At the ML-r2SCAN, against HSE06's band edges level, Sc on Ga's site in GaAl7O12 [R-3] shows a distance of the deepest charge transition level from the closer band edge of 0.99 eV.
According to ML-r2SCAN, against HSE06's band edges, interstitial hydrogen in ScPO4 [I41/amd] has a distance of the deepest charge transition level from the closer band edge of 1.94 eV.
At the ML-r2SCAN, against HSE06's band edges level, P on S's site in BaCu2GeS4 [P3121] shows a distance of the deepest charge transition level from the closer band edge of 0.88 eV.
According to ML-r2SCAN+rVV10, against HSE06's band edges, interstitial Na in BaYAuTe3 [Cmcm] has a distance of the deepest charge transition level from the closer band edge of 0.157 eV.
At the ML-r2SCAN+rVV10, against HSE06's band edges level, a tin-on-gallium antisite in SnGa2TeSeS2 [R3m] shows a distance of the deepest charge transition level from the closer band edge of 0.50 eV.
According to ML-r2SCAN, against HSE06's band edges, interstitial hydrogen in Ag2BeSiS4 [I-4] has a distance of the deepest charge transition level from the closer band edge of 1.53 eV.
At the ML-r2SCAN, against HSE06's band edges level, a titanium dopant on a silicon site in BeCdSi2As4 [I-4] shows a distance of the deepest charge transition level from the closer band edge of 0.49 eV.
According to ML-r2SCAN, against HSE06's band edges, a lanthanum dopant on an indium site in In2O3 [Ia-3] has a distance of the deepest charge transition level from the closer band edge of 0.470 eV.
According to ML-r2SCAN, against HSE06's band edges, interstitial F in Na2PdO2 [Immm] has a distance of the deepest charge transition level from the closer band edge of 0.90 eV.
At the ML-r2SCAN, against HSE06's band edges level, substitutional silver in Si [Fd-3m] shows a distance of the deepest charge transition level from the closer band edge of 0.446 eV.
According to ML-r2SCAN, against HSE06's band edges, a lead dopant on a magnesium site in MgSe [Fm-3m] has a distance of the deepest charge transition level from the closer band edge of 0.79 eV.
At the ML-r2SCAN, against HSE06's band edges level, interstitial hydrogen in B3As2P [Cc] shows a distance of the deepest charge transition level from the closer band edge of 0.78 eV.
At the ML-r2SCAN, against HSE06's band edges level, a sodium dopant on a scandium site in Sc3CoO6 [R-3] shows a distance of the deepest charge transition level from the closer band edge of 1.48 eV.
According to ML-r2SCAN, against HSE06's band edges, interstitial fluorine in YScO3 [Ibca] has a distance of the deepest charge transition level from the closer band edge of 1.35 eV.
According to ML-r2SCAN+rVV10, against HSE06's band edges, a gold dopant on a phosphorus site in CuPS3 [P42/mnm] has a distance of the deepest charge transition level from the closer band edge of 0.97 eV.
According to ML-r2SCAN+rVV10, against HSE06's band edges, a lithium dopant on a cadmium site in Cd4SeS3 [Pmn21] has a distance of the deepest charge transition level from the closer band edge of 0.372 eV.